Compound	Symmetry	Functional	Result
Sr₂CaCo₆H₂₄	No. 29	ML-r²SCAN + SOC	VB spin splitting 3.74 meV
Mg2Ga6Sn	P-3m1	ML-r2SCAN	spectral reflectance R(λ) at 633 nm 79.9 %
BaCaCuO3	Imm2	ML-r2SCAN	C13 59 GPa
Sr₂RuO	No. 160	ML-r²SCAN+rVV10	atomisation energy per atom including spin-orbit effects 4.53 eV/atom